Machine-learning estimates, not calculations

NbRu (101) (P4/mmm)/PtS (101) (P4$_2$/mmc) stack
functional: ML-predicted r²SCAN+rVV10
remark: this method failed a lab check: work of separation
work of separation per unit area: 3.13 J/m²

TiAl (101) (P4/mmm)/InF$_3$ (01$\bar{1}$2) (R$\bar{3}$c) stack
functional: ML-predicted r²SCAN+rVV10
remark: this method failed a lab check: work of separation
work of separation per unit area: 2.02 J/m²

IrGe$_4$ (0001) (P3$_1$21)/Lu (0001) (P6$_3$/mmc) stack
functional: ML-predicted r²SCAN+rVV10
work of separation per unit area: 3.76 J/m²

NiSb (0001) (P6$_3$/mmc)/Ho$_2$O$_2$Se (0001) (P$\bar{3}$m1) stack
functional: ML-predicted r²SCAN+rVV10
remark: this method failed a lab check: work of separation
work of separation per unit area: 2.2 J/m²

PdCoO$_2$ (0001) (R$\bar{3}$m)/V$_6$Si$_5$ (110) (Ibam) stack
functional: ML-predicted r²SCAN+rVV10
work of separation per unit area: 5.14 J/m²

MnPt (110) (P4/mmm)/Ni$_3$Ge (110) (Pm$\bar{3}$m) stack
functional: ML-predicted r²SCAN+rVV10
work of separation per unit area: 3.93 J/m²

Si (110) (Fd$\bar{3}$m)/Si$_3$Ge (110) (P$\bar{4}$m2) [diamond structure (100)] stack
functional: ML-predicted r²SCAN+rVV10
work of separation per unit area: 2.71 J/m²

interface between Tl (0001) and spinel-type ZnAl$_2$O$_4$ (001)
functional: ML-predicted r²SCAN+rVV10
remark: this method failed a lab check: a work of adhesion's change between two substrates
interface separation energy: 0.47 J/m²

HoTl (111) (Pm$\bar{3}$m)/Ca$_2$V$_2$O$_7$ (100) (P$\bar{1}$) stack
functional: ML-predicted r²SCAN+rVV10
remark: this method failed a lab check: work of separation
work of separation per unit area: 1.94 J/m²

Pm-3m CsPbCl3(100) on Pnma Sr2Sn(001)
functional: ML-predicted r²SCAN+rVV10
work of separation per unit area: 1.17 J/m²

Fm-3m YB12(110) on Fd-3m HfW2(110)
functional: ML-predicted r²SCAN+rVV10
work of separation per unit area: 6.35 J/m²

TiSb$_2$ (110) (I4/mcm)/Al$_4$CO$_4$ (010) (Cmc2$_1$) stack
functional: ML-predicted r²SCAN+rVV10
remark: this method failed a lab check: work of separation
work of separation per unit area: 0.93 J/m²

interface between Ce (111) and Ti-terminated Mn5Si3-type Ti$_5$Si$_3$ (0001)
functional: ML-predicted r²SCAN+rVV10
remark: this method has passed no lab check, and failed one on pairs that react
interface separation energy: 2.65 J/m²

LaRh (001) (Cmcm)/Pt (100) (Fm$\bar{3}$m) stack
functional: ML-predicted r²SCAN+rVV10
work of separation per unit area: 4.05 J/m²

Ir$_3$Si (001) (I4/mcm)/W (100) (Pm$\bar{3}$n) stack
functional: ML-predicted r²SCAN+rVV10
work of separation per unit area: 6.96 J/m²

PaAs$_2$ (001) (P4/nmm)/RuB$_2$ (110) (Pmmn) stack
functional: ML-predicted r²SCAN+rVV10
work of separation per unit area: 2.21 J/m²

HfPdSn (110) (F$\bar{4}$3m)/GaSb (110) (F$\bar{4}$3m) stack
functional: ML-predicted r²SCAN+rVV10
work of separation per unit area: 2.37 J/m²

P6222 NbGe2(10-10) on Pm-3m ScF3(110)
functional: ML-predicted r²SCAN+rVV10
remark: this method failed a lab check: work of separation
work of separation per unit area: 0.9 J/m²

I4/mmm Rb2HgO2(101) on P-62m CaAgAs(10-10)
functional: ML-predicted r²SCAN+rVV10
work of separation per unit area: 1.24 J/m²

Li (111) (Im$\bar{3}$m)/Dy (10$\bar{1}$1) (P6$_3$/mmc) stack
functional: ML-predicted r²SCAN+rVV10
work of separation per unit area: 1.35 J/m²

Pm-3m TmTl(110) on P63/mmc MoTe2(0001)
functional: ML-predicted r²SCAN+rVV10
remark: this method failed a lab check: work of separation
work of separation per unit area: 1.03 J/m²

RuAl (110) (Pm$\bar{3}$m)/LuPd (111) (Pm$\bar{3}$m) stack
functional: ML-predicted r²SCAN+rVV10
work of separation per unit area: 3.37 J/m²

Ni (110) (Fm$\bar{3}$m)/MnTiO$_3$ (0001) (R$\bar{3}$) stack
functional: ML-predicted r²SCAN+rVV10
remark: this method failed a lab check: work of separation
work of separation per unit area: 1.56 J/m²

FeRh (100) (Pm$\bar{3}$m)/NiSb (10$\bar{1}$0) (P6$_3$/mmc) stack
functional: ML-predicted r²SCAN+rVV10
work of separation per unit area: 2.76 J/m²

ZrB$_{12}$ (100) (Fm$\bar{3}$m)/Ni (100) (Fm$\bar{3}$m) stack
functional: ML-predicted r²SCAN+rVV10
work of separation per unit area: 4.75 J/m²

Ni$_3$S$_2$ (21$\bar{3}$1) (R32)/NbB$_2$ (0001) (P6/mmm) stack
functional: ML-predicted r²SCAN+rVV10
work of separation per unit area: 3.32 J/m²

Nb$_6$C$_5$ (110) (C2/m)/Mg$_3$Sb$_2$ (10$\bar{1}$1) (P$\bar{3}$m1) stack
functional: ML-predicted r²SCAN+rVV10
remark: this method failed a lab check: work of separation
work of separation per unit area: 1.72 J/m²

Ce(111) on SrMoO3(110) (cubic perovskite structure)
functional: ML-predicted r²SCAN+rVV10
remark: this method has passed no lab check, and failed one on pairs that react
interface separation energy: 2.89 J/m²

Na (110) (Im$\bar{3}$m)/PbF$_2$ (110) (Fm$\bar{3}$m) stack
functional: ML-predicted r²SCAN+rVV10
remark: this method failed a lab check: work of separation
work of separation per unit area: 0.61 J/m²

Lu (10$\bar{1}$1) (P6$_3$/mmc)/Ag$_2$F (01$\bar{1}$1) (P$\bar{3}$m1) stack
functional: ML-predicted r²SCAN+rVV10
work of separation per unit area: 4.36 J/m²

FePd (001) (P4/mmm)/BiOCl (001) (P4/nmm) stack
functional: ML-predicted r²SCAN+rVV10
remark: this method failed a lab check: work of separation
work of separation per unit area: 1.08 J/m²

P63/mmc Re(10-10) on I4/mmm ZrAl3(001)
functional: ML-predicted r²SCAN+rVV10
work of separation per unit area: 4.57 J/m²